Machine-learning estimates, not calculations

Compound, Space group, Case, Functional, Result
LaAlO3, R-3c, "interstitial Re carrying total charge +3, rhombohedral", ML-estimated HSE06, kinetic barrier to long-range diffusion 2.02 eV
AlN, P63mc, "-2 state of Si(i), wurtzite", ML-predicted r2SCAN, rate-limiting migration barrier 1.41 eV